Estimated by a model fitted to DFT

Fd3̄m ScNi₂(100) on R3̄m NaYS₂(0001)
functional: estimated r²SCAN+rVV10
remark: this method failed a lab check: work of separation
W_sep: 1.19 J/m2

Cmc2₁ Si₂N₂O(010) on P2₁2₁2₁ As₂O₅(101)
functional: estimated r²SCAN+rVV10
W_sep: 1.98 J/m2

monoclinic tungsten trioxide-type WO₃(010)–Ce(111) interface
functional: estimated r²SCAN+rVV10
remark: this method failed a lab check: a work of adhesion's change between two substrates
W_sep: 3.06 J/m2

I4/mmm NbGa3(101) on Fm-3m TbN(100)
functional: estimated r²SCAN+rVV10
remark: this method failed a lab check: work of separation
W_sep: 1.86 J/m2

F4̄3m YPtSb(110) on R3̄c GaF₃(011̄2)
functional: estimated r²SCAN+rVV10
W_sep: 0.85 J/m2

Fm-3m Au(110) on Pbam Ru5Si3(110)
functional: estimated r²SCAN+rVV10
W_sep: 3.37 J/m2

Imma NiFe₂O₄(100) [spinel (110)] on F4̄3m LiAlSi(110)
functional: estimated r²SCAN+rVV10
W_sep: 2.39 J/m2

R3̄m LiPb(011̄2) on P6₃/mmc Be(101̄0)
functional: estimated r²SCAN+rVV10
W_sep: 1.64 J/m2

Im3̄m Fe(100) on Im3̄m Ta(111)
functional: estimated r²SCAN+rVV10
W_sep: 4.64 J/m2

P6₃/mcm Zr₅Al₃C(101̄0) on Pnma LaYO₃(100)
functional: estimated r²SCAN+rVV10
remark: this method failed a lab check: work of separation
W_sep: 1.92 J/m2

R32 Ni₃S₂(011̄2) on Pnma CaZrO₃(010)
functional: estimated r²SCAN+rVV10
remark: this method failed a lab check: work of separation
W_sep: 1.41 J/m2

P4₂/mnm Ti₂N(111) on P6₃/mmc Zr₂InN(0001)
functional: estimated r²SCAN+rVV10
W_sep: 3.83 J/m2

Fm3̄m ZrO₂(110) on F4̄3m LiZnP(110)
functional: estimated r²SCAN+rVV10
W_sep: 1.11 J/m2

molybdenum disilicide-type WSi₂(101)–Sc(0001) interface
functional: estimated r²SCAN+rVV10
remark: this method has passed no lab check, and failed one on pairs that react
W_sep: 3.93 J/m2

B-ended aluminium diboride-type NbB₂(0001)–Pt(001) interface
functional: estimated r²SCAN+rVV10
remark: this method has passed no lab check, and failed one on pairs that react
W_sep: 4.66 J/m2

Pm3̄m NdCd(100) on Amm2 BaTiO₃(010)
functional: estimated r²SCAN+rVV10
remark: this method failed a lab check: work of separation
W_sep: 1.96 J/m2